Q: What does ML-DFT (r2SCAN) give for the Ti-Rh-Al compound TiRh₄Al₃ [P4/mmm]?
A: The unscreened plasma frequency is 3.82 eV.

Task: estimate the ML-DFT (r2SCAN) result for the Hf-Ir-Cu compound Hf₄IrCu [Cmmm].
Answer: unscreened plasma frequency 3.45 eV

Task: estimate the ML-DFT (r2SCAN) result for Ba₆In₄Mg₈Pd₃Rh₃ [I4/m].
Answer: unscreened plasma frequency 2.61 eV

Task: estimate the ML-DFT (r2SCAN) result for Y5Mg4Pd [P-3m1].
Answer: unscreened plasma frequency 2.86 eV